N5NaNd4Si2Te3 in Pmc21 by ML-r2SCAN => electron–LO-phonon coupling constant αe 1.64